Surrogate-model predictions

Calculations on a tetragonal CoSn$_2$(110)/delafossite PtCoO$_2$(01$\bar{1}$2) stack with ML-estimated r²SCAN+rVV10 yield a work of separation W$_{sep}$ of 1.9 J m⁻².
Calculations on a tetragonal CoPt(100)/tetragonal TaRu(110) stack with ML-estimated r²SCAN+rVV10 yield a work of separation W$_{sep}$ of 5.1 J m⁻².
With ML-estimated r²SCAN+rVV10, we obtain for a film of TiAl(101) on CuAl2-type Ni$_2$B(112) (remark: this method has passed no lab check, and failed one on pairs that react) a work of separation W$_{sep}$ of 4.4 J m⁻².
Calculations on a film of Y(0001) on rock salt-type NbN(001) with ML-estimated r²SCAN+rVV10 (remark: this method has passed no lab check, and failed one on pairs that react) yield a work of separation W$_{sep}$ of 2.7 J m⁻².
Calculations on an orthorhombic P$_2$O$_5$(100)/cubic Sc$_2$O$_3$(110) stack with ML-estimated r²SCAN+rVV10 yield a work of separation W$_{sep}$ of 0.6 J m⁻².
With ML-estimated r²SCAN+rVV10, we obtain for a SiC(110) (F$\bar{4}$3m)/cubic BaS(100) stack a work of separation W$_{sep}$ of 1.3 J m⁻².
With ML-estimated r²SCAN+rVV10, we obtain for a stannite-type Cu$_2$CdSnTe$_4$(103)/trigonal ZrS$_2$(0001) stack a work of separation W$_{sep}$ of 0.2 J m⁻².
With ML-estimated r²SCAN+rVV10, we obtain for a rhombohedral Sb(0001)/hexagonal Ti$_2$InN(0001) stack a work of separation W$_{sep}$ of 2.1 J m⁻².
Calculations on a hexagonal Ru$_2$B$_3$(10$\bar{1}$0)/tetragonal Hf$_2$Si(101) stack with ML-estimated r²SCAN+rVV10 yield a work of separation W$_{sep}$ of 4.7 J m⁻².
Calculations on Fddd TiSi2(010) on Fm-3m Ni(111) with ML-estimated r²SCAN+rVV10 yield a work of separation W$_{sep}$ of 3.9 J m⁻².
With ML-estimated r²SCAN+rVV10, we obtain for a tetragonal MnAl(001)/hexagonal NiAs(10$\bar{1}$1) stack a work of separation W$_{sep}$ of 3.3 J m⁻².
Calculations on a chalcopyrite CuBS$_2$(101)/cubic Bi$_4$Si$_3$O$_{12}$(110) stack with ML-estimated r²SCAN+rVV10 yield a work of separation W$_{sep}$ of 0.9 J m⁻².
Calculations on an orthorhombic Hf$_3$AlN(001)/orthorhombic BaPdS$_2$(010) stack with ML-estimated r²SCAN+rVV10 (remark: this method failed a lab check: work of separation) yield a work of separation W$_{sep}$ of 2.2 J m⁻².
With ML-estimated r²SCAN+rVV10, we obtain for a bct In(001)/cubic ScSe(100) stack a work of separation W$_{sep}$ of 0.9 J m⁻².
With ML-estimated r²SCAN+rVV10, we obtain for a face-centered cubic Pd(100)/face-centered cubic Pt(110) stack a work of separation W$_{sep}$ of 3.6 J m⁻².
With ML-estimated r²SCAN+rVV10, we obtain for I4/mmm Bi2O2Se(103) on R-3m Bi2Te3(0001) a work of separation W$_{sep}$ of 0.4 J m⁻².